Surrogate-model predictions

Compound; Symmetry; System; Functional; Binding energy Eb (positive means attraction) for Ta_Hf[+1] + Liᵢ[+1] -> (Ta_Hf–Liᵢ)[+2] [eV]
monoclinic HfO2; P21/c; Ta on Hf's site next to interstitial Li; surrogate DFT-HSE06; -0.13